Q: What does ML-r2SCAN+rVV10 with HSE06 band edges give for TiCoSb(100) deposited on ScPtSb(110), lattice match 2?
A: The valence offset (film less substrate) is -1.1 eV.

Task: estimate the ML-r2SCAN result for NbRh on GaSb(001).
Answer: interface energy 0.5 J/m²

Q: What does ML-HSE06 give for perovskite GaErO3 (remark: 4f levels left out)?
A: The estimated band gap is 5.9 eV.

Task: estimate the ML-r2SCAN+rVV10 result for AgLa5Te8 [I-4].
Answer: estimated band gap 1.2 eV

Q: What does ML-HSE06 give for a carbon-for-oxygen substitution (CO) in Ag10Si4O13 [P-1] (remark: further charges may be stable)?
A: The transition level above valence band (+1/0) is 0.5 eV.

Task: estimate the ML-r2SCAN result for the SrCa4P3O12F(11-20) surface [P63].
Answer: surface energy 0.9 J/m2

Q: What does ML-r2SCAN give for the interface between Mn3Sr and HfO2 (remark: a learned potential made the glass)?
A: The unrelaxed work of separation is 2.4 J/m².

Task: estimate the ML-r2SCAN+rVV10 result for Al-terminated 211 MAX-structured Ti2AlC(0001) with a Cu(001) overlayer (remark: this method failed a lab check).
Answer: work of separation 3.4 J/m²

Task: estimate the ML-r2SCAN+rVV10 result for the Al2Sb(0001) surface [P63/mmc].
Answer: work function 4.3 eV

Task: estimate the ML-r2SCAN with HSE06's shift result for amorphous Ge13Sb3S62Te22 (remark: a learned potential made the glass; this method failed a lab check).
Answer: estimated Tauc gap 1.3 eV

Task: estimate the ML-r2SCAN with HSE06's shift result for amorphous Fe95Ti5 oxide (remark: a learned potential made the glass; this method failed a lab check).
Answer: estimated Tauc gap 3.8 eV

Task: estimate the ML-r2SCAN result for the interface between crystalline Al3Ta and Al2O3, interfacial oxygen 7 nm⁻² (remark: a learned potential made the glass; this method failed a lab check).
Answer: effective work function 3.5 eV